Machine-learning estimates, not calculations

## SrPd$_{5}$(11$\bar{2}$1) (P6/mmm) on a ScNbO$_{4}$(010) (P2/c) substrate
surrogate r2SCAN+rVV10 results
remark: this method failed a lab check: work of separation
work of separation: 1.2 J/m²

## TaNi$_{3}$(010) (Pmmn) on a LaMg$_{2}$(100) (Fd$\bar{3}$m) substrate
surrogate r2SCAN+rVV10 results
work of separation: 3.77 J/m²

## I-42d CdSnP2(100) on F-43m CdS(100)
surrogate r2SCAN+rVV10 results
work of separation: 1.79 J/m²

## P42/mnm TaO2(100) on Fm-3m Co2MnAl(100)
surrogate r2SCAN+rVV10 results
work of separation: 2.35 J/m²

## PtSi(100) (Pnma) on an InSe(0001) (P$\bar{6}$m2) substrate
surrogate r2SCAN+rVV10 results
remark: this method failed a lab check: work of separation
work of separation: 0.4 J/m²

## Y$_{3}$TaO$_{7}$(010) (C222$_{1}$) on an AgYTe$_{2}$(001) (P$\bar{4}$2$_{1}$m) substrate
surrogate r2SCAN+rVV10 results
work of separation: 1.35 J/m²

## La(111) on Si-ended RuSi(111) (caesium chloride structure)
surrogate r2SCAN+rVV10 results
remark: this method has passed no lab check, and failed one on pairs that react
work of separation: 3.38 J/m²

## CaI$_{2}$(0001) (P$\bar{3}$m1) on a Rb$_{2}$Se$_{3}$(110) (Cmc2$_{1}$) substrate
surrogate r2SCAN+rVV10 results
work of separation: 0.15 J/m²